# Neural-network predictions (not simulated directly)

Calculations on CaMgZn2Se2O2 (I-42d, #122) with ML-DFT-r2SCAN yield a static k value of 10.
Calculations on amorphous 56CaO-44MgO (mol%) with ML-r²SCAN with HSE06's shift (remark: a learned potential made the glass; this method failed a lab check) yield an estimated band gap energy by the Tauc method of 4.3 eV.
With ML-r²SCAN+rVV10 with HSE06 band edges, we obtain for 1L GaTe supported on NbC (100) (remark: this method failed a lab check) an n-type Schottky barrier height of 0.3 eV.
Calculations on MnSCl2 (P21/c, #14) with ML-DFT-HSE06 yield an estimated E_g of 3.3 eV.
Calculations on NaSmSe2 (R-3m, #166) with ML-r²SCAN+rVV10 yield a shear modulus G of 28 GPa.
With ML-r²SCAN+rVV10, we obtain for Os (0001) bonded to Na2O (110) (antifluorite type) (remark: this method failed a lab check) an interface separation energy of 1.3 J/m^2.
Calculations on V(110) on Li3PO4(110) (lithiophosphate structure) with ML-r²SCAN+rVV10 (remark: this method failed a lab check) yield an interface separation energy of 0.8 J/m^2.
Calculations on the θ-Cr7Al45 (2 0 -1) surface with ML-DFT-r2SCAN yield a work function of 4.3 eV.
With an ML model of a dielectric-dependent hybrid + SOC, we obtain for β-Al0.75In0.5Ga0.75O3/β-In0.5Al1.5O3 (substrate: β-Al1.5In0.25Ga0.25O3(001)) (remark: this method failed a lab check) a hole barrier from β-Al0.75In0.5Ga0.75O3 into β-Al1.5In0.5O3 of 0.4 eV.
With ML-DFT-r2SCAN, we obtain for CaInPd4Ga2 (P4mm) a plasma frequency ω_p of 5.7 eV.
With ML-DFT-r2SCAN, we obtain for CaTb4Si3Ni2Pt3 (P212121, #19) a bulk modulus B of 107 GPa.
With ML-r²SCAN+rVV10, we obtain for the Na10Se4S (0 0 1) surface (I4/m, #87) a γ_surf of 0.4 J/m^2.
Calculations on the interface between Nb2Ti2O9 and 1L WSe2 with ML-r²SCAN with hybrid band edges (remark: a learned potential made the glass; this method failed a lab check) yield a CBO (Nb2Ti2O9 relative to WSe2) of -0.4 eV.
With ML-r²SCAN+D3, we obtain for a-Ge48Si16As36 (remark: a learned potential made the glass) an estimated bandgap without tail states of 1.4 eV.
Calculations on InP/Al0.6875In0.3125As (substrate: GaP(001)) with ML-HSE06 + SOC (remark: this method failed a lab check) yield a hole barrier from InP into In0.3125Al0.6875As of -0.1 eV.
Calculations on BaWO3F2 (Pbcm) with ML-r²SCAN+U and HSE06 yield an ε_∞ of 3.1.